Predictions of a model fitted to DFT for possibly hypothetical materials (not first-principles results).

- amorphous SiO2/HfO2 with an oxide layer of 75% Ba and 25% Gd: ML-r2SCAN meta-GGA (remark: a learned potential made the glass; this method failed a lab check; the HfO2 is largely crystalline) threshold shift -1.159 V
- yttrium zirconate (Y$_2$Zr$_2$O$_7$) (space group P2$_1$), (011) surface: ML-r2SCAN meta-GGA ionization potential 6.18 eV
- Zr$_2$Rh/Cd$_2$SeTe (001) Schottky contact: ML-r2SCAN meta-GGA interface energy -0.33 J/m²
- Al$_4$Ir$_4$LuCs (space group P4/mmm), (001) surface: ML-r2SCAN meta-GGA work function 1.67 eV
- Pm-3m HoHg(111) on Fm-3m Cu(100): ML-r²SCAN+rVV10 (remark: this method failed a lab check) work of separation 2.66 J/m²
- PbTl$_2$C$_2$O$_8$ (space group R-3m): ML-HSE06 hybrid DFT electronic permittivity 3.97
- PrPt$_2$ (111) [Fd-3m]/PrH$_2$ (110) [Fm-3m]: ML-r²SCAN+rVV10 (remark: this method failed a lab check) work of separation 2.05 J/m²
- La$_3$K$_3$Te$_4$Se$_2$ (space group R-3m), (01-15) surface: ML-r2SCAN meta-GGA ionization potential 4.71 eV
- Ga$_2$Ce$_5$Te$_5$ (space group P-1): ML-r2SCAN meta-GGA shear modulus 25.7 GPa
- GeTe (11-20) [R3m]/CaO$_2$ (001) [I4/mmm] interface: ML-r²SCAN+rVV10 with HSE06 band edges valence offset (film less substrate) 1.75 eV
- Al$_2$SrSi$_2$ (space group P-3m1), (10-14) surface: an ML model of the study of adsorption in HSE06 (starting from r²SCAN's structures) adsorption energy of H by HSE06 -0.13 eV
- BiLa$_2$N (space group P4/nmm), (100) surface: ML-r2SCAN meta-GGA work function 2.87 eV
- SGeSe$_4$ (space group P3): ML-r²SCAN+rVV10 formation energy -0.13 eV per atom
- Al$_4$GeSiTe$_2$ (space group P3m1): ML-GW (G₀W₀@r²SCAN) predicted band gap 1.43 eV
- Sr$_4$SeO$_3$ (space group Pm-3m): ML-HSE06 hybrid DFT predicted band gap 3.79 eV
- spinel magnesium scandium sulfide, Co incorporated on the Mg sublattice: ML-r²SCAN with HSE06 band edges (remark: further charges may be stable) transition level above valence band (+1/0) 0.36 eV